A fitted model's guesses for known or invented materials (not simulated directly)

Compound; Symmetry; System; Theory; Remark; Result
monoclinic AlTe; P2/m, no. 10; -; ML-r²SCAN and r²SCAN+rVV10; -; optical permittivity ε_opt 7.0
TaTi4NbNO8; Pm; (100) surface; ML-BEEF-vdW, on RPBE's structures; -; energy of adsorption Ead of hydrogen at the BEEF-vdW level -0.4 eV
orthorhombic Rb2SrCd17Au; Amm2, no. 38; -; ML-r²SCAN; -; shear modulus μ 13 GPa
trigonal BiB2O4Br; P32, no. 145; O-on-Br antisite; ML-r²SCAN with HSE06 band edges; further charges may be stable; acceptor ionization energy (−1/0) 1.5 eV
a-Ba0.54Ga0.46O0.4N0.553; -; -; ML-r²SCAN with HSE06's shift; "a learned potential made the glass; this method failed a lab check"; predicted optical band gap (Tauc) 2.4 eV
orthorhombic Sr2PbZr3O9; Pnma, no. 62; -; ML-GGA-PBEsol; -; bulk modulus 153 GPa
BAs(110) (F-43m) on TaMoN(001) (P4/nmm); -; -; ML-r²SCAN+rVV10; this method failed a lab check; W_sep 1.4 J/m²
monoclinic HgZn2Se3; Cc, no. 9; Ti dopant on a Zn site, in the growth that favours it most; ML-r²SCAN+rVV10 with HSE06 band edges; further charges may be stable; energy of defect formation with the Fermi level at the gap centre 0.9 eV
tetragonal AgMg2AlSe4; I-42m, no. 121; neutral Mg vacancy, Mg-rich; ML-r²SCAN; -; formation energy 5.2 eV
tetragonal TlPN2; I-42d, no. 122; Tl diffusion via vacancies, ion charge: 3, path: the easiest; ML-r²SCAN on a learned potential's paths; -; migration energy 0.8 eV
orthorhombic Mg3Sc3Ti14F7; Cmcm, no. 63; -; ML-HSE06; -; predicted bandgap energy 0.0 eV
monoclinic Na2UZr2S6; C2/m, no. 12; -; ML-r²SCAN; -; shear modulus μ 28 GPa
orthorhombic Pd2CoTe6; Pnma, no. 62; -; ML-r²SCAN; -; bulk modulus 61 GPa
SiO2/HfO2 (amorphous, oxide dipole layer with Ag/Sr = 75/25); -; -; ML-r²SCAN; "a learned potential made the glass; this method failed a lab check; the HfO2 is largely crystalline"; ΔVT -1.06 V
cubic Ge3P4; P-43m, no. 215; P-on-Ge antisite; ML-r²SCAN with HSE06 band edges; further charges may be stable; trap level Et − Ev (0/+1) 0.8 eV
orthorhombic HfMnB4; Cmmm, no. 65; (1 3 1)-oriented surface; ML-r²SCAN; -; adsorption energy E_ads of N at the r2SCAN level -1.4 eV